These calculated values have been blurred a little, so none is exact

{"formula": "Si (silicon)", "case": "aluminum–sodium defect pair (Al_Si–Na_i)", "xc": "approximate HSE06 hybrid DFT", "E_bind (neutral defects, energy released on pairing) [eV]": 1.96}
{"formula": "monoclinic hafnium oxide", "case": "aluminum–silicon defect pair (Al_Hf–Si_Hf)", "xc": "approximate HSE06 hybrid DFT", "E_bind (Al_Hf^{×} + Si_Hf^{×} -> (Al_Hf–Si_Hf)^{×}, energy released on pairing) [eV]": 1.02}
{"formula": "InGaZnO4", "sg": "P2/m", "case": "Li on Zn's site next to a vacancy of Ga, an ordered alloy", "xc": "approximate HSE06 hybrid DFT", "remark": "the host may rearrange around Li_Zn–v_Ga(-1); Li_Zn–v_Ga can rearrange into a lower defect; the host may rearrange around v_Ga(0); v_Ga can rearrange into a lower defect", "E_bind (Li_Zn′ + V_Ga^{×} -> (Li_Zn–V_Ga)′, energy released on pairing) [eV]": 0.51}
{"formula": "wurtzite GaN", "sg": "P63mc", "case": "C on N's site next to a vacancy of Ga", "xc": "approximate HSE06 hybrid DFT", "remark": "C_N–v_Ga(0) can rearrange into a lower defect; C_N–v_Ga can rearrange into a lower defect", "E_bind (C_N^{×} + V_Ga^{×} -> (C_N–V_Ga)^{×}, energy released on pairing) [eV]": 3.16}
{"formula": "cubic Sc2O3", "sg": "Ia-3", "case": "F on O's site next to interstitial H", "xc": "approximate HSE06 hybrid DFT", "E_bind (F_O^{•} + H_i′ -> (F_O–H_i)^{×}, energy released on pairing) [eV]": 0.33}
{"formula": "hexagonal lanthanum oxide", "case": "germanium–hafnium defect pair (Ge_La–Hf_La)", "xc": "approximate HSE06 hybrid DFT", "remark": "the host may rearrange around Ge_La–Hf_La(0); a level of Hf_La(0) may be missing", "E_bind (neutral defects, energy released on pairing) [eV]": 2.34}
{"formula": "beta-gallium oxide", "case": "calcium–hafnium defect pair (Ca_Ga–Hf_Ga)", "xc": "approximate HSE06 hybrid DFT", "E_bind (Ca_Ga^{×} + Hf_Ga^{•} -> (Ca_Ga–Hf_Ga)^{•}, energy released on pairing) [eV]": 0.18}
{"formula": "4H-silicon carbide", "case": "magnesium–scandium defect pair (Mg_Si–Sc_Si)", "xc": "approximate HSE06 hybrid DFT", "E_bind (p-type limit, EF = Ev, energy released on pairing) [eV]": 0.07}
{"formula": "corundum (alumina)", "case": "calcium–copper defect pair (Ca_Al–Cu_i)", "xc": "approximate HSE06 hybrid DFT", "E_bind (neutral defects, energy released on pairing) [eV]": 6.58}
{"formula": "monoclinic zirconia", "sg": "No. 14", "case": "fluorine–hydrogen defect pair (F_O–H_i)", "xc": "approximate HSE06 hybrid DFT", "E_bind (F_O^{•} + H_i^{•} -> (F_O–H_i)^{••}, energy released on pairing) [eV]": 0.12}
{"formula": "bixbyite yttrium oxide", "case": "aluminum–silicon defect pair (Al_Y–Si_Y)", "xc": "approximate HSE06 hybrid DFT", "remark": "the host may rearrange around Al_Y–Si_Y(+3)", "E_bind (Al_Y^{•} + Si_Y^{••} -> (Al_Y–Si_Y)^{•••}, energy released on pairing) [eV]": 0.34}
{"formula": "Ge (germanium)", "case": "indium–fluorine defect pair (In_Ge–F_i)", "xc": "approximate HSE06 hybrid DFT", "E_bind (In_Ge′ + F_i′ -> (In_Ge–F_i)′′, energy released on pairing) [eV]": 0.12}